However they are worded, all statements below give machine-learned estimates of the named method's results, not calculations or measurements. Some random noise has been added.

The binding energy (drop in energy from two distant neutral defects to one neutral pair) obtained with ML-HSE06 for a single Sc atom replacing Ge paired with substitutional Se on the O site at nearest-neighbour distance in quartz-type GeO2 is 0.78 eV.
In the case of the nearest-neighbour configuration of the Nb interstitial and Cr occupying one Ga site in GaP (remark: all defects neutral), the binding energy from ML-HSE06 is about 2.3 eV.
The ML-HSE06 binding energy (separated minus paired, all defects neutral) for the nearest-neighbour configuration of F at an interstitial site and a single Nb atom replacing Al in θ-Al2O3 is 6.5 eV.
Going by ML-HSE06, the binding energy (cost of moving the two defects far apart, all species neutral) for fluorite CeO2 containing an extra Al atom between lattice sites and the Se_O substitutional defect as nearest neighbours should be -0.3 eV.
For the N-on-S substitution paired with an extra Zn atom on the monolayer at nearest-neighbour distance in monolayer WS2, the ML-HSE06 binding energy (separated minus paired, all defects neutral) is 2.8 eV.
With the ML-HSE06 functional, the defect binding energy (pair and separate parts all uncharged, positive means bound) for the first-neighbour pair formed by one O atom adsorbed on the sheet and substitutional O on the Mo site in monolayer MoTe2 works out to 0.7 eV.
If you need the association energy (energy released on pairing, with all species neutral) for a defect pair in ZrO2 (P21/c) with As occupying one Zr site next to the Pd_i defect, ML-HSE06 gives about 1.62 eV.
For the neutral-pair binding energy of Ag occupying one Si site in the first coordination shell of one Ti atom in an interstitial position in zircon, ZrSiO4, ML-HSE06 yields 8.63 eV.
With ML-HSE06, the neutral-pair binding energy (positive when the pair is more stable than its separate neutral parts) for a complex of the Sb_O substitutional defect and an extra Al atom between lattice sites at nearest-neighbour separation in HfSiO4 is 3.88 eV.
Going by ML-HSE06, the defect binding energy (pair and separate parts all uncharged, positive means bound) for the nearest-neighbour configuration of one Bi atom in place of a host S atom and Ge on the Mo sublattice in MoS2 (P63/mmc) should be about 0.31 eV.
ML-HSE06 puts the neutral-pair binding energy for Se on the O sublattice paired with Sc at an interstitial site at nearest-neighbour distance in Y2O3 at 0.6 eV.
Within the ML-HSE06 approximation, the binding energy (energy released when two neutral defects form a neutral pair) for HfO2 (Pca21) containing substitutional S on the O site and B occupying one Hf site as nearest neighbours takes the value about 1.49 eV.
This section concerns one Cl atom in place of a host S atom immediately neighbouring the Cl adatom in monolayer MoS2 (remark: all defects neutral), whose binding energy in ML-HSE06 is 1.67 eV.
Property: neutral binding energy (referenced to the two isolated neutral defects, positive if pairing is favoured); system: the Zn_i defect with a single Li atom replacing Ga as its nearest neighbour in zinc-blende GaAs; ML-HSE06 value: about 3.5 eV.
